According to ML-HSE06, F<sub>S</sub> in BaBeS<sub>2</sub> (#63) (remark: further charges may be stable) has a (-/0) CTL below the CBM of 0.01 eV.
According to ML-r²SCAN with HSE06 band edges, V<sub>O</sub> in YW<sub>2</sub>SbO<sub>9</sub> (#15) (remark: further charges may be stable) has a (-/0) CTL below the CBM of 0.54 eV.